Estimated by a model fitted to DFT

- 4H-SiC, silver substitutional on silicon next to a magnesium substitutional on silicon: ML-HSE06 (remark: shallow levels aren't counted) (0/-1) defect level below the bottom of the conduction band 2.41 eV
- o-HfO$_{2}$ in Pca2$_{1}$, tin substitutional on hafnium next to cobalt in an interstitial position: estimated HSE06 (remark: shallow levels aren't counted) (+2/+1) defect level above the top of the valence band 2.81 eV
- alpha-quartz SiO$_{2}$ in P3$_{2}$21, hafnium substitutional on silicon next to beryllium in an interstitial position: estimated HSE06 pair binding energy (Hf$_{\mathrm{Si}}^{0}$ + Be$_{\mathrm{i}}^{0}$ ⇌ (Hf$_{\mathrm{Si}}$–Be$_{\mathrm{i}}$)$^{0}$, positive if bound) 0.61 eV
- alpha-Al$_{2}$O$_{3}$ in R-3c, scandium substitutional on aluminum next to a silicon substitutional on aluminum: ML-estimated HSE06 pair binding energy (neutral pair from neutral constituents, positive if bound) 0.6 eV
- anatase TiO$_{2}$, iodine substitutional on oxygen next to a magnesium substitutional on titanium: ML-predicted HSE06 pair binding energy (I$_{\mathrm{O}}^{+3}$ + Mg$_{\mathrm{Ti}}^{-2}$ ⇌ (I$_{\mathrm{O}}$–Mg$_{\mathrm{Ti}}$)$^{+1}$, positive if bound) 1.3 eV
- zinc-blende SiGe in F-43m, Cr on Ge's site next to Ga on Ge's site, an ordered alloy: surrogate HSE06 pair binding energy (Cr$_{\mathrm{Ge}}^{0}$ + Ga$_{\mathrm{Ge}}^{-1}$ ⇌ (Cr$_{\mathrm{Ge}}$–Ga$_{\mathrm{Ge}}$)$^{-1}$, positive if bound) 0.07 eV
- β-Ga$_{2}$O$_{3}$ in C2/m, diffusion of the As$_{\mathrm{Ga}}$-V$_{\mathrm{Ga}}$ complex, -1 charge state: estimated HSE06 migration barrier 3.29 eV
- diamond cubic Si in Fd-3m, vacancy of Si next to interstitial Cr: surrogate HSE06 pair binding energy (V$_{\mathrm{Si}}^{-1}$ + Cr$_{\mathrm{i}}^{+1}$ ⇌ (V$_{\mathrm{Si}}$–Cr$_{\mathrm{i}}$)$^{0}$, positive if bound) 2.44 eV